Task: estimate the ML-r2SCAN with HSE06 band edges result for VPd2 on ZnTe(001) (remark: this method failed a lab check).
Answer: E_c − E_F at the interface 1.35 eV